Within ML-r2SCAN+rVV10, amorphous Zr-Hf-Pb-O (cation ratio Zr:Hf:Pb = 56:23:21) (remark: a learned potential made the glass) is found to have a formation energy of -3.31 eV/atom.
amorphous Si51Y30Ca19 oxide was studied in ML-r2SCAN+rVV10 (remark: a learned potential made the glass), where its formation energy equals -3.35 eV/atom.
Within ML-r2SCAN+rVV10, amorphous Al₃CoN (ρ = 2.756 g/cm³) (remark: a learned potential made the glass) is found to have a formation energy of -0.33 eV/atom.
amorphous indium-magnesium-gallium-selenium (31 at.% In, 9 at.% Mg, 2 at.% Ga and 58 at.% Se) was studied in ML-r2SCAN+rVV10 (remark: a learned potential made the glass), where its formation energy equals -0.68 eV/atom.
Within ML-r2SCAN+rVV10, amorphous Hf86Si14 oxynitride with 41% N (remark: a learned potential made the glass) is found to have a formation energy of -2.76 eV/atom.
Within ML-r²SCAN, amorphous nickel-iridium-platinum (61 at.% Ni, 25 at.% Ir and 14 at.% Pt) (remark: a learned potential made the glass) is found to have a formation energy of 0.11 eV/atom.
Within ML-r2SCAN+rVV10, amorphous tungsten (ρ = 3.674 g/cm³) (remark: a learned potential made the glass) is found to have a formation energy of 0.51 eV/atom.
amorphous zirconium-phosphorus-tellurium-selenium (17 at.% Zr, 49 at.% P, 15 at.% Te and 19 at.% Se) was studied in ML-r2SCAN+rVV10 (remark: a learned potential made the glass), where its formation energy equals -0.41 eV/atom.
amorphous Si/B/Zn-doped SnO₂ (10 cation % Si, 6 cation % B and 5 cation % Zn) was studied in ML-r2SCAN+rVV10 (remark: a learned potential made the glass), where its formation energy equals -1.86 eV/atom.
amorphous tin-antimony-tellurium-selenium (10 at.% Sn, 6 at.% Sb, 35 at.% Te and 49 at.% Se) was studied in ML-r2SCAN+rVV10 (remark: a learned potential made the glass), where its formation energy equals -0.05 eV/atom.
amorphous Ge20Sb21Te59 was studied in ML-r2SCAN+rVV10 (remark: a learned potential made the glass), where its formation energy equals 0.03 eV/atom.
Within ML-r2SCAN+rVV10, amorphous W/In-doped ZnO (13 cation % W and 8 cation % In) (remark: a learned potential made the glass) is found to have a formation energy of -1.73 eV/atom.